# Estimates from a network trained on simulations for possibly hypothetical materials

ML-r2SCAN+rVV10 with HSE06 band edges gives the point defect V_{S} in Ag2HgSiSe3S (#8) (in the growth that favours it most) (remark: further charges may be stable) a formation energy in the -1 charge state with the Fermi level at the valence band maximum of 2.15 eV.